# Machine-learning estimates for materials that may not exist (not first-principles results)

We ran an ML model of the study of adsorption in HSE06+D4 (starting from r2SCAN's structures) on the Tb2Tc3Ga (0001) surface (R-3m) and found that its OH adsorption energy (HSE06+D4) is -1.34 eV.
When the Hf2TaAs3 (10-12) surface (P-3m1) is calculated with ML-r²SCAN, the energy of hydrogen adsorption with the regularized-restored SCAN (r²SCAN) functional is -0.53 eV.
We ran an ML model of the study of adsorption in HSE06+D4 (starting from r2SCAN's structures) on the MgIn5S8 (10-17) surface (R-3m) and found that its HSE06+D4 adsorption energy of carbon is 4.28 eV.
We ran ML-RPBE on the (301) surface of Cr3As2 (P4/mbm) and found that its E_ad of H using RPBE is -0.18 eV.
We ran an ML model of the study of adsorption in HSE06+D4 (starting from r2SCAN+rVV10's structures) on the (110) surface of BeSiP2 (I-42d) and found that its HSE06+D4 adsorption energy of hydrogen is -0.38 eV.
We ran an ML model of the study of adsorption in HSE06 (starting from r2SCAN's structures) on the (211) surface of Zr3TiN4 (Pm-3m) and found that its ΔE_ads(OH) at the HSE06 level is -2.05 eV.
When the LiLuZn2Te4 (11-20) surface (R3m) is calculated with an ML model of the study of adsorption in HSE06 (starting from r2SCAN+rVV10's structures), the ΔE_ads(CO) at the HSE06 level is -0.57 eV.
When the (110) surface of Ca2Mn2B5 (Pbam) is calculated with ML-RPBE, the E_ad of N using RPBE is -1.51 eV.
We ran ML-r²SCAN on the Rh4Te3 (001) surface (C2/c) and found that its H2O adsorption energy using the regularized-restored SCAN (r²SCAN) functional is -0.35 eV.
We ran an ML model of the study of adsorption in HSE06 (starting from r2SCAN's structures) on the Sr2ZnGa4Ge3 (112) surface (P-4m2) and found that its HSE06-calculated hydrogen adsorption energy ΔE_H is -0.21 eV.
We ran ML-RPBE on the V6GaP (3-2-12) surface (R-3) and found that its E_ad of C using RPBE is 0.46 eV.
We ran ML-RPBE on the PrAg8Ni4 (100) surface (I4/mmm) and found that its E_ad of O using RPBE is -0.15 eV.